Machine-learning estimates for real and hypothetical materials

ML-DFT-r2SCAN run on tetragonal KMgZrF7 (P4_3) finished: effective mass (holes) = 25.3 mₑ
ML-DFT-r2SCAN run on orthorhombic NaLi3Ge2Ru21C3 (Pnma), (101)-oriented surface finished: surface energy σ = 1.69 J/m2
ML-HSE06+SOC run on InxGa1−xP (x = 0.5)/InxAl1−xAs (x = 0.0625) heterojunction (substrate: GaP(001)) (remark: this method failed a lab check) finished: valence band lineup (In0.5Ga0.5P measured from In0.0625Al0.9375As) = -0.01 eV
ML-DFT-PBEsol run on Y3Se2S (Immm) finished: bulk resistivity at room temperature = 31.1 uOhm cm